Surrogate-model predictions

crystal, theory, remark, work of separation [J/m^2]
Zn(0001) on YAlO3(010) (orthorhombic perovskite structure), surrogate r2SCAN+rVV10, this method failed a lab check: a work of adhesion's change between two substrates, 1.34
Pm-3m Sc3InN(100) on Fm-3m NbC(100), surrogate r2SCAN+rVV10, -, 3.79
Fm-3m Ir2P(111) on Pnma Ca2Sn(001), surrogate r2SCAN+rVV10, this method failed a lab check: work of separation, 2.45
I4/mmm NbGa3(112) grown on P4_2/mnm MoO2(101), surrogate r2SCAN+rVV10, -, 2.21
P4/mbm YB4(001) grown on R-3m GaGeTe(0001), surrogate r2SCAN+rVV10, this method failed a lab check: work of separation, 1.08
P63/mmc Ti(0001) on Pm-3m HoMg(100), surrogate r2SCAN+rVV10, -, 2.81
P6_3/mmc Ti2AlC(0001) grown on Fm-3m Cs2GeF6(111), surrogate r2SCAN+rVV10, this method failed a lab check: work of separation, 2.75
Pm-3m NiAl(110) grown on P6_3/mcm Zr5Si3(10-10), surrogate r2SCAN+rVV10, -, 3.5